Estimated by a model fitted to DFT

ML-estimated HSE06 run on α-Al2O3 in R-3c, Cu at an interstitial site in the first coordination shell of a single Mn interstitial (remark: shallow levels aren't counted) finished: thermodynamic +2/+1 level above the valence band = 4.99 eV
ML-HSE06 run on silicon, interstitial Ni paired with the C interstitial at nearest-neighbour distance (remark: shallow levels aren't counted) finished: +1/0 level relative to the VBM = 0.18 eV
estimated HSE06 run on HfZrO4 in Pc, nearest-neighbour configuration of a single Mg atom replacing Zr and one Ti atom in place of a host Hf atom, an ordered alloy (remark: shallow levels aren't counted) finished: energy of the -3/-4 transition above the valence band top = 5.41 eV
ML-estimated HSE06 run on 2H-WSe2, single H interstitial in the first coordination shell of Si substituting for Se (remark: shallow levels aren't counted) finished: energy of the +1/-1 transition above the valence band top = 0.19 eV
surrogate HSE06 run on diamond, Re on C's site next to interstitial Cr (remark: shallow levels aren't counted) finished: transition level above valence band (+2/+1) = 2.22 eV
surrogate HSE06 run on monoclinic HfO2 in P21/c, Ta atom occupying a Hf site next to W at a Hf site (remark: shallow levels aren't counted) finished: E(+2/+1) − E_VBM = 3.28 eV
estimated HSE06 run on monoclinic ZrO2, single Na atom replacing Zr and the Al-on-Zr substitution side by side (remark: shallow levels aren't counted) finished: transition level for -2/-4 relative to the VBM = 2.17 eV
ML-estimated HSE06 run on β-Si3N4, Ga_Si-P_Si pair (remark: shallow levels aren't counted) finished: -2/-4 ionization level above the VBM = 5.55 eV
surrogate HSE06 run on anatase TiO2, complex of In in place of one Ti atom and a K atom at an interstitial site (remark: shallow levels aren't counted) finished: +1/0 thermodynamic level (from VBM) = 0.72 eV
ML-HSE06 run on InGaZnO4 in P2/m, Na_In-S_O pair, an ordered alloy (remark: shallow levels aren't counted) finished: thermodynamic charge transition level (+4/+2) from the valence band = 0.84 eV
ML-predicted HSE06 run on rhombohedral LaAlO3 in R-3c, In on the La sublattice immediately neighbouring an empty O lattice site (remark: shallow levels aren't counted) finished: location of ε(+1/0) above the valence band edge = 3.67 eV
ML-HSE06 run on HfSiO4 in I41/amd, first-neighbour pair formed by Mo substituting for Si and a single C atom replacing Hf (remark: shallow levels aren't counted) finished: energy of the 0/-1 transition above the valence band top = 4.45 eV
ML-estimated HSE06 run on wurtzite GaN, one Br atom in place of a host N atom next to Li on the Ga sublattice (remark: shallow levels aren't counted) finished: position of the +2/+1 level above the VBM = 0.09 eV
surrogate HSE06 run on alpha-quartz SiO2 in P3221, Ga on Si's site next to Sr on Si's site (remark: shallow levels aren't counted) finished: +2/+1 level, VBM-referenced = 0.14 eV
ML-estimated HSE06 run on wurtzite AlN in P63mc, nearest-neighbor pair of a vacant N site and Sn replacing an Al atom (remark: shallow levels aren't counted) finished: ε(-2/-3) − E_V = 5.38 eV
ML-DFT-HSE06 run on h-BN in P63/mmc, F on N's site next to interstitial vanadium (V, which isn't a vacancy) (remark: shallow levels aren't counted) finished: transition level above valence band (+2/+1) = 1.26 eV
ML-HSE06 run on wurtzite ZnO, Ti atom occupying a Zn site paired with substitutional Y on the Zn sublattice (remark: shallow levels aren't counted) finished: +3/+2 ionization level above the VBM = 1.87 eV
ML-HSE06 run on hexagonal La2O3, Cl_O-Ge_La pair (remark: shallow levels aren't counted) finished: position of the +2/0 level above the VBM = 3.36 eV
ML-predicted HSE06 run on zinc-blende SiGe, F substituting for Ge next to substitutional B on the Ge site, an ordered alloy (remark: shallow levels aren't counted) finished: +2/+1 ionization level above the VBM = 0.43 eV
ML-estimated HSE06 run on bixbyite Y2O3, complex of C on the O site and Li at an Y site (remark: shallow levels aren't counted) finished: 0/-1 level relative to the VBM = 3.99 eV
ML-predicted HSE06 run on zinc-blende GaAs in F-43m, Li-on-Ga substitution next to substitutional As on the Ga site (remark: shallow levels aren't counted) finished: ε(0/-1) − E_V = 1.06 eV
ML-estimated HSE06 run on 2H-WS2 in P63/mmc, Ta on W's site next to Zr on W's site (remark: shallow levels aren't counted) finished: location of ε(-2/-3) above the valence band edge = 1.09 eV
ML-HSE06 run on 4H-SiC in P63mc, Te atom occupying a Si site beside substitutional Sb on the C sublattice (remark: shallow levels aren't counted) finished: +1/0 level relative to the VBM = 3.05 eV
ML-HSE06 run on cubic ZnSe, single Si atom replacing Se with Si substituting for Zn as its nearest neighbour (remark: shallow levels aren't counted) finished: +1/0 ionization level above the VBM = 0.69 eV